Machine-learning estimates, not calculations

Within estimated r2SCAN+rVV10, Sb (0001) deposited on NaTaO3 (010) (orthorhombic perovskite structure) (remark: this method failed a lab check: a work of adhesion's change between two substrates) is found to have a work of separation of 0.31 J m⁻².